Estimated by a model fitted to DFT

Q: What does estimated r2SCAN+rVV10 give for Co$_2$AlSi$_2$(0001) [P-3m1]/K$_2$PdCl$_4$(100) [P4/mmm] (remark: this method failed a lab check: work of separation)?
A: The work of separation is 0.28 J/m².

Q: What does estimated r2SCAN+rVV10 give for Pm-3m RuAl(110) on I4/mmm Ba3In2O6(001) (remark: this method failed a lab check: work of separation)?
A: The work of separation is 1.42 J/m².

Task: estimate the estimated r2SCAN+rVV10 result for Mo$_5$Ge$_3$(101) [I4/mcm]/NbIr(101) [P4/mmm].
Answer: work of separation 4.31 J/m²

Q: What does estimated r2SCAN+rVV10 give for CaCl$_2$(110) [Pnnm]/VS$_4$(11-1) [C2/c]?
A: The work of separation is 0.3 J/m².

Task: estimate the estimated r2SCAN+rVV10 result for Ni$_2$B(110) [I4/mcm]/SrMg$_2$Sb$_2$(0001) [P-3m1] (remark: this method failed a lab check: work of separation).
Answer: work of separation 2.46 J/m²

Task: estimate the estimated r2SCAN+rVV10 result for P6222 NbSi2(0001) on Fd-3m SrPd2(111).
Answer: work of separation 2.41 J/m²

Task: estimate the estimated r2SCAN+rVV10 result for Cu$_6$Sn$_5$(110) [C2/c]/Ca$_3$VN$_3$(001) [Cmcm] (remark: this method failed a lab check: work of separation).
Answer: work of separation 1.55 J/m²

Task: estimate the estimated r2SCAN+rVV10 result for CrSb(10-10) [P6$_3$/mmc]/Nb$_5$Se$_4$(110) [I4/m].
Answer: work of separation 0.88 J/m²

Task: estimate the estimated r2SCAN+rVV10 result for Dy$_2$O$_3$(110) [Ia-3]/Na$_2$Te(110) [Fm-3m].
Answer: work of separation 0.74 J/m²

Task: estimate the estimated r2SCAN+rVV10 result for Pm-3n Mo3Si(110) on Fm-3m SrF2(110) (remark: this method failed a lab check: work of separation).
Answer: work of separation 1.35 J/m²

Q: What does estimated r2SCAN+rVV10 give for Al(111) [Fm-3m]/LiGa(111) [Fd-3m]?
A: The work of separation is 1.03 J/m².

Task: estimate the estimated r2SCAN+rVV10 result for Pnma CaSnO3(001) on Immm Na2PtO2(001).
Answer: work of separation 0.99 J/m²

Q: What does estimated r2SCAN+rVV10 give for DyH$_2$(111) [Fm-3m]/Y$_3$TaO$_7$(110) [C222$_1$] (remark: this method failed a lab check: work of separation)?
A: The work of separation is 1.85 J/m².

Q: What does estimated r2SCAN+rVV10 give for TiAl(101) [P4/mmm]/KLaTe$_2$(10-14) [R-3m] (remark: this method failed a lab check: work of separation)?
A: The work of separation is 1.12 J/m².

Task: estimate the estimated r2SCAN+rVV10 result for Fm-3m ZrN(100) on R-3m RbLaO2(0001) (remark: this method failed a lab check: work of separation).
Answer: work of separation 0.26 J/m²

Task: estimate the estimated r2SCAN+rVV10 result for CdZnTe$_2$(112) [P-4m2] [zincblende (110)]/PtGeSe(010) [Pca2$_1$].
Answer: work of separation 0.57 J/m²